Estimated by a model fitted to DFT

Q: What does estimated HSE06 give for the 1NN complex of a single N interstitial with a single Si atom replacing Zr in Hf0.5Zr0.5O2 in hafnia's polar orthorhombic form, with Hf and Zr in alternate (001) planes (remark: shallow levels aren't counted)?
A: The thermodynamic +1/-1 level above the valence band is 2.72 eV.

Q: What does ML-HSE06 give for a Ti_Ga substitution next to substitutional Zr on the Ga sublattice in zinc-blende GaAs?
A: The binding energy (Fermi level at mid-gap) is 0.05 eV.

Task: estimate the estimated HSE06 result for As on Ti's site next to Nb on Ti's site in anatase TiO2 (remark: shallow levels aren't counted).
Answer: CBM-referenced depth of ε(+2/0) 0.39 eV

Task: estimate the ML-estimated HSE06 result for the Li-on-Al substitution immediately neighbouring one Cr atom in an interstitial position in α-Al2O3 (remark: shallow levels aren't counted).
Answer: energy of the +2/+1 transition above the valence band top 0.68 eV

Q: What does ML-HSE06 give for the N_Si-O_C pair in 4H-SiC?
A: The binding energy (positive if they attract) (Fermi level at mid-gap) is 2.5 eV.

Q: What does estimated HSE06 give for the Co interstitial and the Ni_i defect on neighbouring sites in monoclinic HfO2?
A: The stabilization energy of the pair in Co_i(+3) + Ni_i(+2) → Co_i–Ni_i(+5) is -1.13 eV.

Q: What does ML-HSE06 give for a complex of titanium on the silicon site and an Y_Si substitution in diamond cubic Si in Fd-3m (remark: shallow levels aren't counted)?
A: The transition level below conduction band (0/-1) is 0.43 eV.

Q: What does surrogate HSE06 give for the Fe_i defect next to Zn at a site normally held by Al in wurtzite AlN in P63mc (remark: shallow levels aren't counted)?
A: The location of ε(+1/0) above the valence band edge is 1.92 eV.

Q: What does surrogate HSE06 give for the 1NN complex of the Fe-on-Si substitution with the O interstitial in β-Si3N4 in P63/m?
A: The complex binding energy, Fe_Si(-1) + O_i(-2) → Fe_Si–O_i(-3) is -0.66 eV.

Task: estimate the ML-estimated HSE06 result for the nearest-neighbour configuration of Ag on the Cd sublattice and Br occupying one Te site in zinc-blende CdTe in F-43m.
Answer: association energy for Ag_Cd(-1) + Br_Te(+1) → Ag_Cd–Br_Te(0) 0.55 eV

Task: estimate the surrogate HSE06 result for the nearest-neighbour configuration of substitutional W on the La site and the K_Al substitutional defect in rhombohedral LaAlO3 in R-3c (remark: shallow levels aren't counted).
Answer: ε(+4/+3) − E_V 0.01 eV

Q: What does ML-HSE06 give for substitutional chlorine on the sulfur sublattice paired with a silicon atom occupying a sulfur site in bulk 2H-WS2?
A: The binding energy (positive if they attract) (between neutral defects) is 1.09 eV.

Task: estimate the ML-estimated HSE06 result for a zinc-on-oxygen antisite defect neighboring vanadium in an interstitial position in wurtzite ZnO in P63mc, no. 186 (remark: shallow levels aren't counted).
Answer: (3+/5+) charge transition level above the VBM 0.62 eV

Task: estimate the surrogate HSE06 result for Sb on Zn's site next to interstitial F in zinc-blende ZnSe.
Answer: binding energy (positive if they attract) (between neutral defects) 2.33 eV

Task: estimate the ML-predicted HSE06 result for the nearest-neighbour configuration of the As-on-N substitution and a single Ag atom replacing Ga in wurtzite GaN.
Answer: association energy for Ag_Ga(0) + As_N(0) → Ag_Ga–As_N(0) 1.29 eV

Q: What does estimated HSE06 give for the F-on-Ge substitution adjacent to Bi on the Si sublattice in zinc-blende SiGe (an ordered alloy)?
A: The binding energy for E_F pinned at the conduction band's bottom is 1.89 eV.

Q: What does ML-predicted r2SCAN give for the Ba_Si-V_Si pair in NiSi (orthorhombic)?
A: The long-range migration barrier is 1.99 eV.

Q: What does surrogate HSE06 give for B on Zn's site next to Ge on Zn's site in ZnTe in F-43m?
A: The fixed-charge binding energy (q = -1) is 0.2 eV.

Q: What does surrogate HSE06 give for Hf on Ga's site next to Ta on Ga's site in β-Ga2O3 (remark: shallow levels aren't counted)?
A: The transition level above valence band (+2/+1) is 3.41 eV.

Q: What does ML-predicted HSE06 give for the nearest-neighbour pair of the Be monovacancy and Te occupying one O site in wurtzite BeO?
A: The binding energy for E_F pinned at mid-gap is 1.79 eV.

Task: estimate the ML-estimated HSE06 result for Hf occupying one Ge site with an extra Cr atom between lattice sites as its nearest neighbour in quartz-type GeO2.
Answer: neutral complex dissociation energy 0.49 eV

Q: What does estimated HSE06 give for Fe(i)(+3) in Si2N2O in Cmc21 (orthorhombic)?
A: The hopping barrier for long-range diffusion is 0.7 eV.

Q: What does ML-HSE06 give for one K atom in an interstitial position in the first coordination shell of the V_Si defect in α-quartz SiO2 (remark: shallow levels aren't counted)?
A: The ε(0/-1) − E_V is 3.03 eV.

Q: What does surrogate HSE06 give for a Cl atom occupying a C site paired with Se at a C site in C in Fd-3m?
A: The complex binding energy, Cl_C(-1) + Se_C(0) → Cl_C–Se_C(-1) is 4.79 eV.